Machine-learning estimates, not calculations

## SrSe(100) [Fm-3m] on top of WSe$_{2}$(0001) [P6$_{3}$/mmc]
ML-predicted r²SCAN+rVV10 results
interface separation energy: 0.32 J/m^2

## P-3m1 SrZn2P2(0001) on P4mm BaTiO3(100)
ML-predicted r²SCAN+rVV10 results
interface separation energy: 0.89 J/m^2

## Pnma BaCu2Se2(100) on Pm-3m KTaO3(110)
ML-predicted r²SCAN+rVV10 results
interface separation energy: 1.4 J/m^2

## CuZn(110) on Zr-ended CaZrO3(010) (orthorhombic perovskite structure)
ML-predicted r²SCAN+rVV10 results
remark: this method failed a lab check: a work of adhesion's change between two substrates
work of interfacial separation per unit area: 1.08 J/m^2

## F-43m BeSe(110) on R3m Sb2TeSe2(0001)
ML-predicted r²SCAN+rVV10 results
interface separation energy: 0.25 J/m^2

## Mo$_{3}$Si(110) [Pm-3n] on top of BaPbO$_{3}$(001) [Imma]
ML-predicted r²SCAN+rVV10 results
remark: this method failed a lab check: work of separation
interface separation energy: 4.31 J/m^2

## V$_{3}$Sn(100) [Pm-3n] on top of V$_{6}$Si$_{5}$(010) [Ibam]
ML-predicted r²SCAN+rVV10 results
interface separation energy: 4.67 J/m^2

## LaH$_{2}$(110) [Fm-3m] on top of BaSe(100) [Fm-3m]
ML-predicted r²SCAN+rVV10 results
remark: this method failed a lab check: work of separation
interface separation energy: 0.57 J/m^2

## Co(0001) [P6$_{3}$/mmc] on top of ZrB$_{2}$(0001) [P6/mmm]
ML-predicted r²SCAN+rVV10 results
interface separation energy: 5.11 J/m^2

## PtCoO$_{2}$(0001) [R-3m] on top of TaSi$_{2}$(10-10) [P6$_{4}$22]
ML-predicted r²SCAN+rVV10 results
interface separation energy: 5.66 J/m^2

## TaSi$_{2}$(0001) [P6$_{4}$22] on top of TiNiSn(110) [F-43m]
ML-predicted r²SCAN+rVV10 results
remark: this method failed a lab check: work of separation
interface separation energy: 3.44 J/m^2

## Fe(110) on SiO2(0001) (quartz structure)
ML-predicted r²SCAN+rVV10 results
remark: this method failed a lab check: a work of adhesion's change between two substrates
work of interfacial separation per unit area: 0.37 J/m^2

## rock salt-structured ZrN(110) covered by CuPd(110)
ML-predicted r²SCAN+rVV10 results
remark: this method has passed no lab check, and failed one on pairs that react
work of interfacial separation per unit area: 3.36 J/m^2

## C40-structured TaSi$_{2}$(0001) covered by Ga(010)
ML-predicted r²SCAN+rVV10 results
remark: this method has passed no lab check, and failed one on pairs that react
work of interfacial separation per unit area: 2.51 J/m^2

## Ni$_{3}$P(110) [I-4] on top of BaNb$_{4}$O$_{6}$(100) [P4/mmm]
ML-predicted r²SCAN+rVV10 results
interface separation energy: 2.68 J/m^2

## CaO$_{2}$(001) [I4/mmm] on top of SrGeTeO$_{6}$(11-20) [P312]
ML-predicted r²SCAN+rVV10 results
interface separation energy: 0.73 J/m^2

## Fm-3m HgPo(110) on Fd-3m C(111)
ML-predicted r²SCAN+rVV10 results
remark: this method failed a lab check: work of separation
interface separation energy: 2.07 J/m^2

## BP(110) [F-43m] on top of SnF$_{3}$(110) [Fm-3m]
ML-predicted r²SCAN+rVV10 results
interface separation energy: 1.37 J/m^2

## Pmmn Ag3Sn(100) on R-3m KErTe2(11-20)
ML-predicted r²SCAN+rVV10 results
remark: this method failed a lab check: work of separation
interface separation energy: 0.74 J/m^2

## Pnma Cr3C2(100) on Fm-3m Co2FeAl(110)
ML-predicted r²SCAN+rVV10 results
interface separation energy: 4.44 J/m^2

## MgPd(111) [Pm-3m] on top of ZnS(111)A [F-43m]
ML-predicted r²SCAN+rVV10 results
remark: this method failed a lab check: work of separation
interface separation energy: 1.42 J/m^2

## P41212 Ti5Si4(001) on Pm-3m Ti3AlC(100)
ML-predicted r²SCAN+rVV10 results
interface separation energy: 3.64 J/m^2

## ScPtSb(110) [F-43m] on top of ZnTe(100) [F-43m]
ML-predicted r²SCAN+rVV10 results
interface separation energy: 0.97 J/m^2

## TaS$_{3}$(10-2) [P2$_{1}$/m] on top of NbP(001) [I4$_{1}$md]
ML-predicted r²SCAN+rVV10 results
interface separation energy: 2.68 J/m^2

## ruthenium diboride-structured OsB$_{2}$(110) covered by CuPd(110)
ML-predicted r²SCAN+rVV10 results
remark: this method has passed no lab check, and failed one on pairs that react
work of interfacial separation per unit area: 3.6 J/m^2

## I4/m Ti5Se4(110) on Fm-3m Rb2SnCl6(100)
ML-predicted r²SCAN+rVV10 results
remark: this method failed a lab check: work of separation
interface separation energy: 0.37 J/m^2

## Nb$_{3}$S$_{4}$(11-20) [P6$_{3}$/m] on top of LuN(100) [Fm-3m]
ML-predicted r²SCAN+rVV10 results
remark: this method failed a lab check: work of separation
interface separation energy: 1.05 J/m^2

## CoPt(001) [P4/mmm] on top of TiGa$_{3}$(001) [I4/mmm]
ML-predicted r²SCAN+rVV10 results
interface separation energy: 5.25 J/m^2

## YIr$_{2}$(100) [Fd-3m] on top of MgAu(100) [Pm-3m]
ML-predicted r²SCAN+rVV10 results
interface separation energy: 2.87 J/m^2

## Ca$_{3}$BiN(110) [Pm-3m] on top of Ca$_{3}$AsN(100) [Pnma]
ML-predicted r²SCAN+rVV10 results
interface separation energy: 2.13 J/m^2

## Pt3Sn(111) on ZrN(110) (rock salt structure)
ML-predicted r²SCAN+rVV10 results
remark: this method has passed no lab check, and failed one on pairs that react
work of interfacial separation per unit area: 3.38 J/m^2

## Pt$_{3}$Si(11-1) [C2/m] on top of MgCl$_{2}$(0001) [P-3m1]
ML-predicted r²SCAN+rVV10 results
remark: this method failed a lab check: work of separation
interface separation energy: 0.3 J/m^2